ML estimates for materials that may not exist

We ran ML-r2SCAN+rVV10 shifted to the HSE06 gap on C4H6O14Ni (space group P-1, no. 2) and found that its birefringence (λ = 589 nm) is 0.23.
We ran ML-r2SCAN+rVV10 shifted to the HSE06 gap on Tb6Na2N2Te7 (space group C2/m, no. 12) and found that its birefringence (λ = 589 nm) is 0.3.
We ran ML-r2SCAN+U on BaCaMnO4 (space group I4mm) and found that its birefringence (λ = 589 nm) is 0.14.
When HfCe2Ba5N6F4 (space group P4/nmm, no. 129) is calculated with ML-r2SCAN shifted to the HSE06 gap, the birefringence (λ = 589 nm) is 0.3.
We ran ML-r2SCAN shifted to the HSE06 gap on Sc3Al4SbF26 (space group P-1) and found that its birefringence (λ = 589 nm) is 0.007.
We ran ML-r2SCAN+U shifted to the HSE06 gap on AgCu3NaF8 (space group P-1, no. 2) and found that its birefringence (λ = 589 nm) is 0.13.
We ran ML-r2SCAN+rVV10 shifted to the HSE06 gap on Cd3(C4O4)2(OCa)2 (space group C2/m) and found that its birefringence (λ = 589 nm) is 0.4.
We ran ML-r2SCAN shifted to the HSE06 gap on TaYMg2O6 (space group R3, no. 146) and found that its birefringence (λ = 589 nm) is 0.03.